Machine-learning estimates for real and hypothetical materials (not simulated directly).

We ran ML-HSE06 + spin-orbit coupling on Ga0.9375In0.0625As/Hg0.375Zn0.4375Cd0.1875S, strained to In0.3125Al0.6875As (001) and found that its predicted band gap of In0.0625Ga0.9375As is 0.9 eV.
When Ga0.125In0.875As/In0.25Al0.125Ga0.625As0.125Sb0.875, strained to In0.3125Al0.25Ga0.4375As (110) is calculated with ML-HSE06 + spin-orbit coupling, the predicted band gap of In0.875Ga0.125As is 0.39 eV.
When Hg0.6875Zn0.1875Mg0.125S0.0625Te0.9375/MgTe0.6875Se0.3125, strained to MgTe (110) is calculated with ML-HSE06 + spin-orbit coupling, the predicted band gap of Hg0.6875Zn0.1875Mg0.125S0.0625Te0.9375 is 0.26 eV.
When In0.1875Al0.8125N/Al0.375Ga0.625N on GaN(0001) is calculated with ML-HSE06 + spin-orbit coupling, the predicted band gap of In0.1875Al0.8125N is 3.8 eV.
When Ga0.625In0.375As/Al0.25In0.75P, strained to InP (001) is calculated with ML-HSE06 + spin-orbit coupling, the predicted band gap of In0.375Ga0.625As is 0.6 eV.
When Zn0.4375Hg0.5625Se/InAs, strained to InP (001) is calculated with ML-HSE06 + spin-orbit coupling, the predicted band gap of Hg0.5625Zn0.4375Se is 0.7 eV.
When Ga0.4375Al0.5625Sb/AlP0.125As0.875, strained to Si0.75Ge0.25 (001) is calculated with ML-HSE06 + spin-orbit coupling, the predicted band gap of Al0.5625Ga0.4375Sb is 0.42 eV.
We ran ML-HSE06 + spin-orbit coupling on InAs/MgS, strained to Zn0.625Cd0.375Se (001) and found that its predicted band gap of InAs is 0.36 eV.